Estimates, from a fitted model

ML-estimated bandgap [eV]
Cs₂Hg₂.₄Cd₀.₆Se₄ 2.08
WS₁.₉Se₀.₁ 2.03
Sc3AgH6S2O14 4.27
Sr3Ga3N5 2.41
Cs₂HgS₂H₄O₂ [Cccm, No. 66] 3.01
AgYSe₂O₆ 3.91
Ba₀.₉₉Sm₀.₀₁Al₄O₇ 6.21
Cd₀.₇₅Zn₀.₂₅O 2.53
AuBaSeF 2.31
Al₂RbAgTe₄ [I-4, No. 82] 1.94
BaGe₃Te₄ 0.80
BiS₀.₀₆Se₀.₉₄I 1.33
Ga₂Ca₃P₄ 1.64
WCo₃Cs₂C₃O₁₃ 3.05
Nb2CuSiO8 2.56
ZnCu₂Sn₀.₅₃Ge₀.₄₇S₄ 1.74
Ge₀.₁Sn₀.₉Sb₄Te₇ 0.34
Ni₂Br₂F₁₁ 3.59
Al0.83In0.17P 2.41
CdGdBa₂CsS₅ 3.19
PrTmO3 5.35
SnZnLa₃Se₇ 1.94
PbK₂Cl₄ 3.99
AgGa₃Te₅ 1.19
Ti₂La₂S₂O₅ 1.95
Rb1.48Mg0.8Ti7.2O16 3.19
Cu₂ZnSn₀.₃₇Ge₀.₆₃Se₄ 1.19
Mg0.88Ca0.12S 4.78
BaAg2SnTe4 0.88
Zn₀.₄₂Fe₀.₅₈SiN₂ 2.65
Cu₃Se₂I₂ 1.33
Sc(LiSe)3 2.11